Estimates for ideal, clean interfaces

PaAs(100) (Fm-3m) grown on MoP2(010) (Cmc21); ML-estimated r²SCAN+rVV10; work of separation: 1.65 J/m²
LaCu2(0001) (P6/mmm) grown on SrCuAs(10-12) (P63/mmc); ML-estimated r²SCAN+rVV10 (remark: this method failed a lab check: work of separation); work of separation: 1.74 J/m²
Nb3Se4(11-20) (P63/m) grown on Ba2ZrS4(001) (I4/mmm); ML-estimated r²SCAN+rVV10 (remark: this method failed a lab check: work of separation); work of separation: 0.51 J/m²
NbGa3(101) (I4/mmm) grown on Pt2Te3(0001) (R-3m); ML-estimated r²SCAN+rVV10; work of separation: 1.26 J/m²
NiSi(111) (Pnma) grown on Zr2N2S(0001) (P63/mmc); ML-estimated r²SCAN+rVV10 (remark: this method failed a lab check: work of separation); work of separation: 2.14 J/m²
interface between Mo(110) and RuB2(210) (ruthenium diboride structure); ML-estimated r²SCAN+rVV10 (remark: this method has passed no lab check, and failed one on pairs that react); work of separation: 4.55 J/m²
interface between Cd(0001) and Sr-terminated SrHfO3(101) (orthorhombic perovskite structure); ML-estimated r²SCAN+rVV10 (remark: this method failed a lab check: a work of adhesion's change between two substrates); work of separation: 0.68 J/m²
CsGeI3(11-20) (R3m) grown on InP(110) (F-43m); ML-estimated r²SCAN+rVV10; work of separation: 0.34 J/m²
Zr(10-11) (P63/mmc) grown on Ti2AlC(0001) (P63/mmc); ML-estimated r²SCAN+rVV10; work of separation: 3.75 J/m²
SiGe(110) (F-43m) grown on GdTaO4(001) (P2/c); ML-estimated r²SCAN+rVV10; work of separation: 1 J/m²
W(110) on SrMoO4(112) (scheelite structure); ML-estimated r²SCAN+rVV10 (remark: this method failed a lab check: a work of adhesion's change between two substrates); work of separation: 1.2 J/m²
GeO2(10-11) (P3121) grown on MgWO4(010) (P2/c); ML-estimated r²SCAN+rVV10; work of separation: 0.8 J/m²